Zn$_{2}$Ti$_{4}$CN (R-3m, rhombohedral) / ML-DFT-r2SCAN / plasma frequency ω$_{p}$ 2.91 eV
Ca4Sc2GaNi2O13 (P21/c), neutral Ca vacancy, Ca-rich / ML-DFT-r2SCAN / energy of formation 9.35 eV
tin boride (SnB$_{2}$) (P6/mmm, hexagonal), boron vacancy (V$_{B}$) diffusion, path: the easiest / ML-r2SCAN on a learned potential's paths / migration energy 1.39 eV
Fm-3m Cu(111) on P-3m1 La2O2Se(0001) / ML-r2SCAN+rVV10 with HSE06 band edges (remark: this method failed a lab check) / Schottky barrier Φ$_{n}$ 1.45 eV
CaRuGa (P4/nmm), (001) surface / ML-DFT-r2SCAN / work function φ 2.51 eV
IrSnGe (Pnma) / ML-DFT-r2SCAN / predicted E$_{gap}$ 0.00 eV
Ba$_{2}$Y$_{3}$Si$_{2}$O$_{12}$B (P2$_{1}$/m, monoclinic) / ML-DFT-r2SCAN / predicted E$_{gap}$ 5.09 eV
intermetallic Hf$_{2}$V$_{5}$Mo$_{6}$W$_{4}$ (C2, monoclinic) / ML-DFT-r2SCAN / plasma frequency ω$_{p}$ 4.37 eV
NiIr11PtCdZn12Bi2 (R3m) / ML-DFT-r2SCAN / heat of formation -0.16 eV atom⁻¹
ZrCo2Ge (Cmcm), (001) surface / ML-RPBE / ΔE_H (RPBE) -0.79 eV
C$_{9}$H$_{15}$GdO$_{12}$ (Cc, monoclinic) / ML-r2SCAN+rVV10 and HSE06 / static dielectric constant ε$_{0}$ 4.78
Pt$_{6}$Cr$_{4}$Se$_{2}$O$_{3}$ (C2/c, monoclinic), (001) face / ML-RPBE / ΔE_C (RPBE) 3.41 eV
cesium lanthanum gold arsenide (CsLaAu$_{2}$As$_{2}$) (P6$_{3}$/mmc, hexagonal), (0001) face / ML-DFT-r2SCAN / work function φ 1.34 eV
amorphous Ni69B31 / ML-DFT-r2SCAN (remark: a learned potential made the glass) / material density 8.06 g/cm^3
aluminum vanadium oxide (AlVO$_{4}$) (P-1, triclinic) / ML-DFT-r2SCAN / static dielectric constant ε$_{0}$ 8.7
InPS$_{3}$ (P-31m, trigonal), (10-11) face, from the bulk band edges / ML-r2SCAN+rVV10 / ionization energy 6.03 eV